A fitted model's guesses (not first-principles results):

YCuO2 [R-3m], interstitial H / ML-DFT-HSE06 (remark: further charges may be stable) / (0/−1) level relative to the valence band maximum 2.2 eV
Sr22H32K2O16 [P-1] / ML-r2SCAN+rVV10 / me* 3 mₑ
non-crystalline aluminum silicon yttrium oxide (Si/(Al+Si+Y) = 0.27, Y/(Al+Si+Y) = 0.15) / ML-DFT-r2SCAN (remark: a learned potential made the glass) / predicted Eg including tail states 4.4 eV
amorphous Al42Hf39Zr19 oxide / ML-r2SCAN+rVV10 (remark: a learned potential made the glass) / gravimetric density 6.5 g/cc